Machine-learning estimates, not calculations

ML-estimated r2SCAN+rVV10 predicts that a film of SmRh(100) (Pm-3m) on Ca(100) (Fm-3m) has a work of separation of 2.5 J/m². ML-estimated r2SCAN+rVV10 predicts that Pmmn Ag3Sn(100) on I41md NbP(101) has a work of separation of 2 J/m². ML-estimated r2SCAN+rVV10 gives Cmc21 WP2(111) on Fm-3m Pt(111) a work of separation of 3.6 J/m². ML-estimated r2SCAN+rVV10 gives I4/mcm Nb5Ge3(211) on P-3m1 Hf2N2S(01-11) (remark: this method failed a lab check: work of separation) a work of separation of 1.9 J/m². ML-estimated r2SCAN+rVV10 predicts that Im-3m Li(110) on I41/a CaWO4(112) (remark: this method failed a lab check: work of separation) has a work of separation of 1.2 J/m². ML-estimated r2SCAN+rVV10 gives P4/mcc NbTe4(110) on I41md NbP(103) a work of separation of 0.7 J/m². ML-estimated r2SCAN+rVV10 predicts that a film of SmSF(001) (P4/nmm) on CuCl(100) (F-43m) has a work of separation of 0.7 J/m². ML-estimated r2SCAN+rVV10 gives TiN(001) bonded to CeO2(111) (fluorite structure) (remark: this method failed a lab check: a work of adhesion's change between two substrates) a work of separation of 1.6 J/m². ML-estimated r2SCAN+rVV10 predicts that a film of YbHg(110) (Pm-3m) on InGaSb2(100) (P-4m2) [zincblende (110)] (remark: this method failed a lab check: work of separation) has a work of separation of 1.5 J/m². ML-estimated r2SCAN+rVV10 gives Cmcm SrSn(111) on Pnma Cr3C(011) a work of separation of 2.2 J/m². ML-estimated r2SCAN+rVV10 predicts that a film of BaAgP(11-20) (P6_3/mmc) on Si3N4(10-10) (P6_3/m) has a work of separation of 1.9 J/m². ML-estimated r2SCAN+rVV10 predicts that a film of Cs(111) (Im-3m) on TiTc(111) (Pm-3m) has a work of separation of 1 J/m². ML-estimated r2SCAN+rVV10 gives a film of V3B2(201) (P4/mbm) on ScPt3(100) (Pm-3m) a work of separation of 4.8 J/m². ML-estimated r2SCAN+rVV10 predicts that Pb(001) bonded to ZnGa2O4(001) (spinel structure) (remark: this method failed a lab check: a work of adhesion's change between two substrates) has a work of separation of 0.7 J/m². ML-estimated r2SCAN+rVV10 gives P63/mmc Zr(0001) on I-4 Zr3Te(101) a work of separation of 2.9 J/m². ML-estimated r2SCAN+rVV10 predicts that a film of Fe(100) (Im-3m) on LaGa2(10-12) (P6/mmm) has a work of separation of 2.8 J/m². ML-estimated r2SCAN+rVV10 gives a film of Zr(10-10) (P6_3/mmc) on CuAl(10-1) (C2/m) a work of separation of 3.5 J/m². ML-estimated r2SCAN+rVV10 predicts that Fm-3m YSe(100) on Pm-3m MgPd(110) has a work of separation of 1.3 J/m². ML-estimated r2SCAN+rVV10 gives a film of YP(100) (Fm-3m) on Hf3Si2(111) (P4/mbm) a work of separation of 1.8 J/m². ML-estimated r2SCAN+rVV10 gives a film of NbAs(001) (I4_1md) on Nb3Si(100) (P4_2/n) a work of separation of 4.4 J/m². ML-estimated r2SCAN+rVV10 predicts that a film of HfIr3(100) (Pm-3m) on YOF(0001) (R-3m) (remark: this method failed a lab check: work of separation) has a work of separation of 0.8 J/m². ML-estimated r2SCAN+rVV10 predicts that a film of NdB6(111) (Pm-3m) on NbN(10-10) (P-6m2) has a work of separation of 1.8 J/m². ML-estimated r2SCAN+rVV10 gives a film of Ca2Nb2O7(110) (Fd-3m) on Sc2Si2O7(010) (C2/m) a work of separation of 0.9 J/m². ML-estimated r2SCAN+rVV10 gives a film of SmRh(111) (Pm-3m) on FeNi3(111) (Pm-3m) a work of separation of 3.5 J/m².